- ZnB2Se4 in Fd-3m, at 300 K: ML-r²SCAN thermal diffusivity of the lattice 5 mm²/s
- Pd2Ge in P4/nmm: ML-r²SCAN solar absorptance αs (opaque) 41 %